Estimates, from a fitted model

For each compound: ML-estimated band-gap energy [electron volts]; ML-estimated bulk modulus [GPa]
Sr0.3In0.7P0.7Te0.3 1.23 48.4
Li₃La₆AlAs₉N₂₃ 3.18 104
KGaSe₃O₈ 4.80 29.8
Ba₀.₆₉Sr₀.₃₁Si₂ 1.25 39.9
Ga₀.₉₄Sb₁.₀₆Se₀.₁₅ 0.65 56
Cs₅PrMnCl₁₀ 4.86 18.9
Na2Cd(SO3)2 4.96 41.4
Bi₂O₂.₃₃S₀.₆₇ (Pnma) 1.96 41.5
K10Li3V3Sn4S22 1.78 21.3
InP3Ga2 2.13 81
Ga₄Sn₀.₉₂Ge₀.₀₈Se₇ 2.53 33.4
LiH5C6SCl2O4 3.88 12.9
Cu₃As₀.₈Sb₀.₂S₄ (I4̄2m) 1.17 79
Al₁.₀₂In₁.₉₆Cu₀.₂₀₄Ga₀.₈₁₆P₄ 1.81 73
LiHoSe₂ 2.77 44.3
NaFe(IO₃)₄ 2.53 46.5
RbTm2BiO5 3.20 91
SiS₀.₃Se₁.₇ 2.06 14.2
CdIn8S11.96O1.04 2.17 74
Ag₂ZrF₂(SeS₃)₂ 1.76 25.1
Tl₂.₉₅K₀.₀₅As₅O₁₄ 3.70 54
N₂O₉Sb₄Ti₃ 2.36 59
LuAg(WO4)2 3.44 124
Ti₀.₀₄Si₁.₉₆Pb₃O₇ 3.84 46.4
Ba₃La₃Zn₀.₃Cu₅.₇O₁₄ 1.74 113
CdTe₀.₀₃Se₀.₉₇ (P6₃mc) 1.71 53
YbY₂BrO₄ 3.33 90
GaN₀.₇₁As₀.₂₉ 1.51 140
Gd₂MnGe₂Se₆O 1.81 58
Na3Ge3As3PbS13 2.23 22.9
Cl₇F₂H₉Si 7.93 5.7
Ca4SbPO 1.61 59